Surrogate-model predictions

With estimated HSE06, we obtain for the O_Hf-Na_i complex in monoclinic HfO2 a binding energy (positive if they attract) (O_Hf(+2) + Na_i(+1) → O_Hf–Na_i(+3)) of 0.6 eV.
With ML-HSE06, we obtain for substitutional O on the N sublattice next to Ta at an Al site in 2H-AlN a stabilization energy of the pair in O_N(-1) + Ta_Al(0) → O_N–Ta_Al(-1) of 1.78 eV.
Calculations on interstitial H next to interstitial Na in silicon with ML-predicted HSE06 yield a binding energy evaluated at the conduction band's bottom of 1 eV.
Calculations on Ti on the Si sublattice directly beside Cu on the C sublattice in 4H-SiC with ML-predicted HSE06 yield an association energy for Cu_C(+2) + Ti_Si(0) → Cu_C–Ti_Si(+2) of 0.86 eV.
With ML-HSE06, we obtain for substitutional Cl on the O site directly beside Ag at a site normally held by In in bixbyite In2O3 (Ia-3) a charge-neutral pair binding energy of 2.48 eV.
With ML-HSE06, we obtain for a nearest-neighbor pair of a Na atom at an interstitial site and a Cu atom at an interstitial site in ZB GaAs a binding energy with the Fermi level at the conduction band's bottom of 0.6 eV.
Calculations on a Sn atom occupying a Ga site paired with a K atom at an interstitial site in β-Ga2O3 (C2/m) with estimated HSE06 yield a binding energy (Fermi level at the host's own trapped hole's level) of -0.38 eV.
Calculations on the nearest-neighbour configuration of P at a site normally held by Al and substitutional Ti on the Al site in α-Al2O3 with ML-predicted HSE06 yield a binding energy of the complex formed via P_Al(+2) + Ti_Al(0) → P_Al–Ti_Al(+2) of 0.21 eV.